1. orthorhombic Y2Ni3Rh9 intermetallic (Cmcm, no. 63), (100) slab: ML-r²SCAN work function 4.2 eV
2. orthorhombic rhodium silicide Rh2Si (Pnma, no. 62): ML-r²SCAN average linear thermal expansion coefficient at 300 K 9 ppm/°C
3. La2Tm6Te3Se6S3 (I213): ML-r²SCAN E_f -2.1 eV atom⁻¹
4. Lu2Ru2S7 (Fd-3m), neutral S vacancy, S-rich: ML-r2SCAN+U formation enthalpy 1.6 eV
5. cubic Ag3Sn2Ge3P6 (I-43m, no. 217), S_{P} defect, at the defect's most favorable μ limit: ML-r2SCAN with HSE06 band edges (remark: further charges may be stable) formation energy (EF = Eg/2) 1.3 eV
6. melt-quenched amorphous Ga22Ge26Si7S45: ML-r2SCAN+D3 (remark: a learned potential made the glass) ΔEf -0.3 eV atom⁻¹
7. Os (10-11) (P6_3/mmc) contact to ZnAl2Se4 (100) (I-4): ML-r2SCAN+rVV10 with HSE06 band edges (remark: this method failed a lab check) Schottky barrier to the conduction band 2.0 eV
8. amorphous Si58La39Al3 oxynitride with 56% N: ML-r2SCAN+rVV10 (remark: a learned potential made the glass) elastic modulus (E) 112 GPa
9. ZrIr3 (100) (Pm-3m)/RbSmO2 (10-14) (R-3m): ML-r2SCAN+rVV10 (remark: this method failed a lab check) work per unit area to separate the interface into two free surfaces 1.5 J m⁻²
10. tetragonal Ba3MgCd7Hg21Se32(001) surface (I-42m, no. 121): ML-r2SCAN+rVV10 E_surf 0.4 J m⁻²
11. orthorhombic rubidium cadmium gallium antimonide Rb11Cd2Ga2Sb7 (Pccm, no. 49): ML-r2SCAN+rVV10 effective mass of electrons 0.6 m_0
12. amorphous Ni87Hf13 oxynitride with 42% N: ML-r²SCAN (remark: a learned potential made the glass) static dielectric constant 17
13. monoclinic Bi2(SO4)(CeO3)2 (C2/c, no. 15), Va_{Ce} defect: ML-HSE06 (remark: further charges may be stable) E(+/0) - E_VBM 1.0 eV
14. W3Nb/amorphous Al2O3 interface: ML-r²SCAN (remark: a learned potential made the glass) unrelaxed work of separation 2.7 J m⁻²
15. rhombohedral NaAsF6 (R-3, no. 148), O_{F} defect: ML-r2SCAN with HSE06 band edges (remark: further charges may be stable) E(0/−) - E_VBM 5.1 eV
16. LaCu2 (10-11) (P6/mmm) contact to PbNiF6 (11-20) (R-3m): ML-r2SCAN+rVV10 with HSE06 band edges (remark: this method failed a lab check) Schottky barrier to the conduction band 0.0 eV
17. rhombohedral Gd4SiS3 (R-3m, no. 166): ML-rev-vdW-DF2 E_f -1.8 eV atom⁻¹
18. orthorhombic Li2MnP4O12 (Pnma, no. 62): ML-r2SCAN+U and HSE06 static dielectric constant 6.0
19. L21 Co2ZrAl: ML-r²SCAN bulk modulus 155 GPa
20. Cu (111)/BaF2 (110) interface: ML-r2SCAN+rVV10 with HSE06 band edges Schottky barrier to the conduction band 4.1 eV
21. orthorhombic Tl7Ga4As7Se17 (Ibam, no. 72): ML-r2SCAN+rVV10 mean κ_lat at 300 K with no phonon–isotope scattering (r2SCAN phonon BTE) 0.32 W/mK
22. orthorhombic Si6Ni6SnGe7Au11(011) surface (Pmm2, no. 25): ML-r²SCAN work function 4.8 eV
23. Ag (111)/MgWO4 (010) interface: ML-r2SCAN+rVV10 with HSE06 band edges Schottky barrier to the conduction band 1.0 eV
24. Ge0.875Si0.125–GaSb0.5As0.5 heterointerface, strained to Si (001): ML-HSE06 + spin-orbit coupling (remark: this method failed a lab check) valence band offset ΔEv (positive if lower in the second layer) -0.1 eV